{"formula": "Pm-3m FeRh(100) on Fmmm Rb2P3(111)", "xc": "ML-r2SCAN+rVV10 with HSE06 band edges", "remark": "this method failed a lab check", "ΦBn [eV]": 0.62}
{"formula": "ditantalum boride (101)/hexagonal cadmium sulfide (10-10)", "xc": "ML-r2SCAN+rVV10 with HSE06 band edges", "remark": "this method failed a lab check", "ΦBn [eV]": 0.16}
{"formula": "potassium(110)/bismuth oxide (010)", "xc": "ML-r2SCAN+rVV10 with HSE06 band edges", "remark": "this method failed a lab check", "ΦBn [eV]": 0.37}
{"formula": "P-6m2 MoP(10-11) on I-42m Cu2ZnGeSe4(101)", "xc": "ML-r2SCAN+rVV10 with HSE06 band edges", "remark": "this method failed a lab check", "ΦBn [eV]": 0.18}